Estimated by a model fitted to DFT

crystal, method, remark, work of separation [J/m²]
NdMg2(110) [Fd-3m] on top of Ta3N5(001) [Cmcm], ML-predicted r2SCAN+rVV10, this method failed a lab check: work of separation, 2.57
Ni3Sn4(100) [C2/m] on top of TbAs(100) [Fm-3m], ML-predicted r2SCAN+rVV10, -, 1.81
Ba2TiO4(001) [P21/c] on top of Cu2CdSiS4(010) [Pmn21], ML-predicted r2SCAN+rVV10, -, 0.58
GaSb(100) [F-43m] on top of RbNdS2(10-14) [R-3m], ML-predicted r2SCAN+rVV10, -, 0.6
MoO2(001) [P42/mnm] on top of CoAl(111) [Pm-3m], ML-predicted r2SCAN+rVV10, -, 2.85
TaP(101) [I41md] on top of MgPd(111) [Pm-3m], ML-predicted r2SCAN+rVV10, -, 2.84
LaMg(110) [Pm-3m] on top of ZnSe(110) [F-43m], ML-predicted r2SCAN+rVV10, this method failed a lab check: work of separation, 1.71
P63/mmc Lu(10-11) on I41md TaP(001), ML-predicted r2SCAN+rVV10, -, 4.48